Estimated by a model fitted to DFT

| Crystal | Theory | Remark | Work of separation [J/m²] |
|---|---|---|---|
| CaSO4 (001) with an Y2GeO5 (20-1) overlayer | ML-estimated r2SCAN+rVV10 | - | 1 |
| R-3 CaPtF6(01-12) on R-3m BaSiF6(11-20) | ML-estimated r2SCAN+rVV10 | - | 0.3 |
| SbI3 (01-12) with a Co2Si (101) overlayer | ML-estimated r2SCAN+rVV10 | this method failed a lab check: work of separation | 1.6 |
| SiSe2 (110) with a Pd3Sn (100) overlayer | ML-estimated r2SCAN+rVV10 | this method failed a lab check: work of separation | 1 |
| Fm-3m YSe(100) on P63/mcm Sc5Si3(0001) | ML-estimated r2SCAN+rVV10 | - | 1.5 |
| Ba2SnO4 (001) with an In4Se3 (010) overlayer | ML-estimated r2SCAN+rVV10 | - | 0.4 |
| I4/mmm In(110) on P2/c YTaO4(11-1) | ML-estimated r2SCAN+rVV10 | this method failed a lab check: work of separation | 0.4 |
| P63/mmc Sr(10-10) on Pnnm PtGe2(110) | ML-estimated r2SCAN+rVV10 | - | 1.9 |